Crystal  Space group  Method  Static ε_r
CuCS2  P21/c  ML-r2SCAN meta-GGA  8.3
Ca₂PbO₄ (calcium orthoplumbate)  Pbam  ML-r2SCAN meta-GGA  13.9
CaNb2S6  C2/c  ML-r2SCANh  15.7
BaLi6Zn4F16  I41/a  ML-r2SCAN meta-GGA  9.9
Pr₇GaNb₈O₃₂  P2/m  ML-r2SCAN meta-GGA  27.8
K3La(GaO3)2  Pnnm  ML-r2SCAN meta-GGA  12.6
Sr₁₆HfTi₇O₃₂  P1̄  ML-PBEsol+U  66
Lu2Mo3O12  Pbcn  ML-HSE06 hybrid DFT  6.8
KLaGeS4  P21  ML-r2SCAN and r2SCAN+rVV10  10.2
MgMnCd₄Te₄S₂  Cmc2₁  ML-r2SCAN and r2SCAN+rVV10  9.4
Gd3FeCdTe7  P63  ML-r2SCAN and HSE06  19.7
FrLi5(BO3)2  Pmma  ML-r2SCAN meta-GGA  8.0
Zn₂SnSiAs₄  Pc  ML-r2SCAN meta-GGA  13.8
La3Al5O12  Ia-3d  ML-r2SCAN meta-GGA  12.5
CsTa(PO₄)₂  C2/m  ML-r2SCAN meta-GGA  9.0
CaSb4Te7  P-3m1  ML-r2SCAN and r2SCAN+rVV10  99
Rb₃Cr₉Cu₂Si₂O₃₁  P4̄2m  ML-r2SCAN meta-GGA  7.6
CuScZnO₄  Cmcm  ML-r2SCAN+U  17.4
LaMnSbO  P4/nmm  ML-r2SCAN and HSE06  19.2
C₁₈H₃₂O₂₂Y₂  P1̄  ML-r2SCAN meta-GGA  4.82
Ti3Nb3Co2NO15  P21/c  ML-r2SCAN+U and HSE06  39.6
Al₂Zn₂Cr₂Fe₁₀O₁₉  P2₁/c  ML-r2SCAN+U and HSE06  11.8
Na₂Np₂WO₈F₂  I4₁/amd  ML-r2SCAN meta-GGA  11.4
SrMgTaN₃  Cmcm  ML-r2SCAN meta-GGA  27.6
Cs₃ScPu₂Te₆  C2/m  ML-r2SCAN+rVV10  13.2
CsGaBi₂O₅  R3̄  ML-r2SCAN meta-GGA  11.9
Pr₆Gd₂CdO₁₃  Pnma  ML-r2SCAN and HSE06  19.1
Bi₃AlSi₆O₁₈  P3  ML-r2SCAN meta-GGA  9.8
KLaSe2  R-3m  ML-r2SCAN and r2SCAN+rVV10  11.6
NaCaV₅PO₁₅  Pma2  ML-r2SCAN+U and HSE06  10.2
Hg3PuO2F6  Cmmm  ML-PBEsol+U  10.1
Ta₂Pt₃Se₈  Pbam  ML-r2SCAN meta-GGA  13.5